Task: estimate the ML-HSE06 with spin–orbit coupling result for the Ga₀.₉₃₇₅Al₀.₀₆₂₅Sb/In₀.₇₅Ga₀.₂₅As₀.₇₅Sb₀.₂₅ heterojunction on CdS(001) (remark: this method failed a lab check).
Answer: band offset VBM(Al₀.₀₆₂₅Ga₀.₉₃₇₅Sb) − VBM(In₀.₇₅Ga₀.₂₅As₀.₇₅Sb₀.₂₅) 0.41 eV

Q: What does ML-HSE06 with spin–orbit coupling give for the ZnTe/Ga₀.₁₂₅Al₀.₈₇₅As heterojunction on InP(001) (remark: this method failed a lab check)?
A: The band offset VBM(ZnTe) − VBM(Al₀.₈₇₅Ga₀.₁₂₅As) is 0.40 eV.

Q: What does ML-HSE06 with spin–orbit coupling give for the Mg₀.₇₅Cd₀.₂₅S/Ge heterojunction on InP(001) (remark: this method failed a lab check)?
A: The band offset VBM(Cd₀.₂₅Mg₀.₇₅S) − VBM(Ge) is -2.35 eV.

Task: estimate the ML-HSE06 with spin–orbit coupling result for Si0.09375Ge0.90625/Si0.34375Ge0.65625 on Ge(001) (remark: this method failed a lab check).
Answer: band offset VBM(Si₀.₀₉₃₇₅Ge₀.₉₀₆₂₅) − VBM(Si₀.₃₄₃₇₅Ge₀.₆₅₆₂₅) 0.14 eV

Task: estimate the ML-HSE06 with spin–orbit coupling result for the MgSe₀.₄₃₇₅S₀.₅₆₂₅/AlSb₀.₆₂₅As₀.₃₇₅ heterojunction on GaAs(110) (remark: this method failed a lab check).
Answer: band offset VBM(MgS₀.₅₆₂₅Se₀.₄₃₇₅) − VBM(AlAs₀.₃₇₅Sb₀.₆₂₅) -2.49 eV

Task: estimate the ML-HSE06 with spin–orbit coupling result for the ZnTe₀.₅₆₂₅Se₀.₄₃₇₅/In₀.₄₃₇₅Al₀.₃₇₅Ga₀.₁₈₇₅P heterojunction on Hg₀.₃₁₂₅Cd₀.₆₈₇₅S(001) (remark: this method failed a lab check).
Answer: band offset VBM(ZnSe₀.₄₃₇₅Te₀.₅₆₂₅) − VBM(In₀.₄₃₇₅Al₀.₃₇₅Ga₀.₁₈₇₅P) 0.23 eV

Q: What does ML-HSE06 with spin–orbit coupling give for the Ga₀.₁₈₇₅In₀.₈₁₂₅As/Al₀.₇₅In₀.₂₅Sb heterojunction on GaSb(001) (remark: this method failed a lab check)?
A: The band offset VBM(In₀.₈₁₂₅Ga₀.₁₈₇₅As) − VBM(In₀.₂₅Al₀.₇₅Sb) is -0.32 eV.

Task: estimate the ML-HSE06 with spin–orbit coupling result for the In₀.₆₂₅Al₀.₃₇₅As₀.₂₅P₀.₇₅/Al₀.₅In₀.₅P heterojunction on AlAs(001) (remark: this method failed a lab check).
Answer: band offset VBM(In₀.₆₂₅Al₀.₃₇₅As₀.₂₅P₀.₇₅) − VBM(In₀.₅Al₀.₅P) 0.32 eV